Surrogate-model predictions

Compound; Symmetry; Case; Theory; Remark; Transition level above valence band (+6/+4) [eV]
monoclinic HfO2; P21/c, no. 14; nitrogen-vacancy pair (N_O–V_O); surrogate HSE; shallow levels aren't counted; 0.9